Crystal, Symmetry, Method, Electron band mass [mₑ]
trigonal MgTlSbCl₆, No. 149, ML-r2SCAN+rVV10, 1.14
monoclinic In₂Ag₃BSe₆, No. 5, ML-r2SCAN+rVV10, 0.124
K2Lu2HfO6, C2/m, ML-r²SCAN, 0.70
monoclinic MoPO₄F, No. 12, ML-r2SCAN+U, 3.3
Mg4P6N12Te, P63mc, ML-r²SCAN, 0.53
RbNaSnO3, C2/c, ML-r²SCAN, 0.40
monoclinic Gd₂LaO₄F, No. 14, ML-r²SCAN, 4.8
orthorhombic VRb₂Br₆, No. 71, ML-r2SCAN+U, 1.61
CsY2AuSe4, R-3, ML-r²SCAN, 0.71
tetragonal CuNa₂Cl₄, No. 121, ML-r2SCAN+rVV10, 14.4
Na2TlYBr6, R3, ML-r2SCAN+rVV10, 2.57
hexagonal InCsCO₄, No. 173, ML-r²SCAN, 0.58